Estimates for ideal, clean interfaces

- film of CuAu (101) on B-terminated titanium diboride (0001) (aluminium diboride type): estimated r2SCAN+rVV10 (remark: this method has passed no lab check, and failed one on pairs that react) work of separation W_sep 3.31 J/m^2
- cementite-type Cr₃C (001)/fcc gold (111) interface: estimated r2SCAN+rVV10 work of separation W_sep 3.81 J/m^2